Values estimated by a neural network (not calculations):

ML-r2SCAN+rVV10 predicts that a neutral Se vacancy in Sn4MgGe3Se8 [Pc, monoclinic] (Se-rich) has an E_form of 2.27 eV.

ML-HSE predicts that Ba8Sr16Te21Se3 [P1] has an ε_inf of 5.23.